La9Ir6Ru6Pt16 (space group C2/m) was studied in ML-r²SCAN, where its longitudinal sound speed equals 4.27 km/s.
Within ML-r2SCAN and HSE06, BaSr(SO3)2 (space group Pmn21, No. 31) is found to have a total infrared intensity of 4615 km/mol.
Within ML-r²SCAN, ordered LaIn0.25Al0.75 (space group R-3m, No. 166) is found to have a Young's modulus of 74 GPa.
HMnO4 (space group P21/c, No. 14) was studied in ML-r²SCAN, where its electron density of states mass equals 4.6 m_e.